Be₃Sc gate electrode on a-ZrO₂ by ML-DFT (r2SCAN) (remark: a learned potential made the glass; this method failed a lab check) -> WF_eff 3.64 eV
Pt3Pb on amorphous ZrO2 by ML-DFT (r2SCAN) (remark: a learned potential made the glass; this method failed a lab check) -> WF_eff 4.68 eV
IrY on amorphous HfO2 by ML-DFT (r2SCAN) (remark: a learned potential made the glass; this method failed a lab check) -> WF_eff 3.45 eV
Ru₃Ag gate electrode on a-Al₂O₃, with 4.5 O/nm² at the interface by ML-DFT (r2SCAN) (remark: a learned potential made the glass; this method failed a lab check) -> WF_eff 5.30 eV